1. Te$_2$Se (111) (space group Pnma): ML-DFT-r2SCAN adsorption energy of NH3 by r2SCAN -0.53 eV
2. Li2CuNbS4 (space group I-4), (100) surface: an ML model of the study of adsorption in HSE06+D4 (starting from r2SCAN+rVV10's structures) adsorption energy of CO by HSE06+D4 -0.69 eV
3. Nd$_2$Ir$_9$Mg$_3$ (001) (space group I4/mmm): ML-RPBE adsorption energy of CO by RPBE -1.67 eV
4. Sc$_2$BiO (20$\bar{2}$1) (space group P6$_3$/mmc): ML-DFT-r2SCAN adsorption energy of H by r2SCAN -0.79 eV
5. La$_8$Sc$_5$ZnInRh$_4$ (01$\bar{1}$8) (space group R$\bar{3}$m): an ML model of the study of adsorption in HSE06 (starting from r2SCAN's structures) adsorption energy of H by HSE06 -0.99 eV
6. pentatitanium trisilicide (0001) (space group P6$_3$/mcm): an ML model of the study of adsorption in HSE06+D4 (starting from r2SCAN's structures) adsorption energy of OH by HSE06+D4 -2.80 eV
7. ZrSiP (001) (space group I4/mmm): an ML model of the study of adsorption in HSE06+D4 (starting from r2SCAN's structures) adsorption energy of N2 by HSE06+D4 -0.18 eV
8. Ru$_3$Rh (10$\bar{1}$0) (space group P6$_3$/mmc): ML-RPBE adsorption energy of CO by RPBE -1.72 eV
9. BeZnSi$_2$P$_4$ (110) (space group I$\bar{4}$2m): an ML model of the study of adsorption in HSE06+D4 (starting from r2SCAN+rVV10's structures) adsorption energy of H2O by HSE06+D4 -1.09 eV
10. Ta3V3Zn12Re3Ru2 (space group Imma), (001) surface: ML-DFT-r2SCAN adsorption energy of H by r2SCAN -0.74 eV
11. MoB (space group I41/amd), (110) surface: ML-RPBE adsorption energy of N by RPBE -0.58 eV
12. Gd$_2$Cu$_2$In (010) (space group Cmmm): ML-RPBE adsorption energy of O by RPBE -2.19 eV